Estimates for ideal, clean interfaces

Compound & Functional & Work of separation [J/m²] \\
\hline
Pnna BiTaO4(010) on Cmc21 Ge2ON2(110) & ML-r2SCAN+rVV10 & 1.85 \\
orthorhombic Ba2PdF6(100)/tetragonal ZnGa2Te4(100) interface & ML-r2SCAN+rVV10 & 0.27 \\
hexagonal AlB2(0001)/cubic LuMg(110) interface & ML-r2SCAN+rVV10 & 3.92 \\
I4/mcm Mo5Si3(100) on Fm-3m HoTe(100) & ML-r2SCAN+rVV10 & 2.22 \\